Hf6WSb2 (space group P-62m) / ML-r2SCAN / predicted band gap with SOC 0.00 eV
YPdAl (space group Imma) / ML-r2SCAN / predicted band gap with SOC 0.00 eV